Machine-learning estimates:

ML-r²SCAN gives orthorhombic O4SrTb2 (No. 62) (remark: without LO-TO splitting) a maximum zone-center phonon frequency (no LO-TO splitting) of 619 1/cm.
ML-r²SCAN+rVV10 gives glassy C-B (19 at.% B, balance C, 2.167 g/cc) (remark: a learned potential made the glass) a Young modulus of 259 GPa.
ML-r²SCAN predicts that Zr3Ni2GaBa3 (P3m1) has a bulk modulus K of 30 GPa.
ML-r²SCAN with HSE06 band edges gives a lithium substitutional on zinc in orthorhombic S4Sr3Zn (No. 65) (remark: further charges may be stable) a (−/0) thermodynamic transition level above the valence band edge of 0.5 eV.
ML-r²SCAN+rVV10 predicts that glassy Te-Ge-Se (41 at.% Ge and 14 at.% Se, balance Te) (remark: a learned potential made the glass) has a density ρ of 5.2 g/cm³.
ML-r²SCAN gives the a-SiO2/a-HfO2 heterostructure with a ternary oxide interlayer of 75 cation% Zr and 25 cation% Sc (remark: a learned potential made the glass; this method failed a lab check; the HfO2 is largely crystalline) a threshold voltage shift ΔV_th of -0.09 V.
ML-HSE gives a tungsten interstitial in orthorhombic O12Sc2W3 (remark: further charges may be stable) a (−/0) thermodynamic transition level above the valence band edge of 5.0 eV.
ML-r²SCAN predicts that hexagonal Ho2NiSi2 (No. 194) has a bulk modulus K of 103 GPa.